Crystal & Space group & Method & Mean imaginary part of the interband dielectric function from 800 to 2500 nm \\
\hline
ScPuSi & I4/mmm & ML-r2SCAN & 23.6 \\
Y2Si & Pm & ML-r2SCAN & 21.9 \\